Surrogate-model predictions

crystal, space group, case, functional, remark, result
wurtzite GaN, -, Li substituting for Ga beside Hf on the Ga site, estimated HSE06, shallow levels aren't counted, thermodynamic 0/-1 level above the valence band 0.73 eV
ferroelectric orthorhombic HfO2, -, nearest-neighbor pair of a Zr_Hf substitution and W on the Hf site, ML-HSE06, -, binding energy of the neutral pair 0 eV
InGaZnO4, P2/m, "Fe on Zn's site next to a vacancy of Zn, an ordered alloy", ML-predicted HSE06, -, binding energy with the Fermi level at mid-gap 0.95 eV
Ge, Fd-3m, "Pd_Ge-V_Ge pair in charge state 0, diamond-cubic", ML-predicted r2SCAN, -, migration barrier 0.87 eV
cubic BN, -, Sc_B-Co_i complex, estimated HSE06, -, binding energy of the pair in charge state 0 0.81 eV
α-quartz SiO2, -, P on Si's site next to interstitial N, surrogate HSE06, shallow levels aren't counted, thermodynamic charge transition level (+2/+1) from the valence band 0.98 eV
θ-Al2O3, -, "P_O + V_O complex, q = -1", ML-estimated r2SCAN, -, migration enthalpy 4.34 eV
4H-SiC, -, nearest-neighbour pair of the F_C substitutional defect and the Pd_Si substitutional defect, surrogate HSE06, shallow levels aren't counted, E(+2/+1) − E_VBM 0.67 eV
hexagonal La2O3, -, missing La atom next to a Mn_i interstitial, surrogate HSE06, shallow levels aren't counted, (+2/+1) level measured from the valence band maximum 1.43 eV
bixbyite In2O3, Ia-3, nearest-neighbor pair of substitutional Si on the O sublattice and S in place of one O atom, surrogate HSE06, shallow levels aren't counted, +8/+6 thermodynamic level (from VBM) 0.51 eV
"hafnon, HfSiO4", -, Na_Si-V_Hf complex, surrogate HSE06, -, binding energy of the pair in charge state 0 3.32 eV
ZrO2, P42/nmc, "Ti on interstitial sites carrying total charge +4, tetragonal", ML-predicted r2SCAN, -, energy barrier for diffusion (excluding formation) 2.43 eV
c-Si, -, 1NN complex of Cl at a site normally held by Si with B at a site normally held by Si, estimated HSE06, -, binding energy of the +1 complex 1.08 eV
SnO2, P42/mnm, "Mn migration by the interstitial mechanism, rutile, charge 0", ML-predicted r2SCAN, -, hopping barrier for long-range diffusion 0.3 eV
bixbyite Y2O3, -, Ta substituting for Y and interstitial H side by side, ML-HSE06, -, binding energy (positive if they attract) (Fermi level at mid-gap) -0.25 eV
β-Si3N4, P63/m, nearest-neighbor pair of a chromium interstitial and lutetium substituting for silicon, estimated HSE06, shallow levels aren't counted, ε(0/-1) measured down from the conduction band edge 1.72 eV